Machine-learning estimates, not calculations

According to ML-HSE06, a F substitutional on O next to a Cl interstitial defect in B1 MgO (remark: shallow levels aren't counted) has a (2+/+) defect level below the bottom of the conduction band of 4.01 eV.
According to surrogate HSE06, antisite Zr on the O sublattice next to a Mn interstitial defect in monoclinic ZrO<sub>2</sub> in P2<sub>1</sub>/c (remark: shallow levels aren't counted) has a (3+/2+) defect level below the bottom of the conduction band of 1.93 eV.
At the surrogate HSE06 level, a Si substitutional on Ca next to an Y substitutional on Ca in CaF<sub>2</sub> in Fm-3m (remark: shallow levels aren't counted) shows a (3+/+) defect level below the bottom of the conduction band of 3.3 eV.
At the ML-estimated HSE06 level, a C substitutional on O next to a Sc substitutional on Si in quartz (SiO<sub>2</sub>) in P3<sub>2</sub>21 (remark: shallow levels aren't counted) shows a (−/2−) defect level below the bottom of the conduction band of 2.18 eV.
According to ML-HSE06, a Hf substitutional on B next to a P substitutional on B in c-BAs (remark: shallow levels aren't counted) has a (2+/+) defect level below the bottom of the conduction band of 1.06 eV.
According to ML-estimated HSE06, a Be interstitial defect next to a Fe interstitial defect in zinc blende GaAs in F-43m (remark: shallow levels aren't counted) has a (2+/0) defect level below the bottom of the conduction band of 0.43 eV.
At the ML-predicted HSE06 level, a vacancy of La next to interstitial K in rhombohedral LaAlO3 in R-3c (remark: shallow levels aren't counted) shows a (+/0) defect level below the bottom of the conduction band of 5.01 eV.
According to estimated HSE06, a C substitutional on O next to a Sn substitutional on Al in sapphire (Al<sub>2</sub>O<sub>3</sub>) (remark: shallow levels aren't counted) has a (−/3−) defect level below the bottom of the conduction band of 0.97 eV.
According to estimated HSE06, a Ga substitutional on Hf next to a H interstitial defect in HfZrO<sub>4</sub> in Pc (alloy in an ordered configuration) (remark: shallow levels aren't counted) has a (0/2−) defect level below the bottom of the conduction band of 1.35 eV.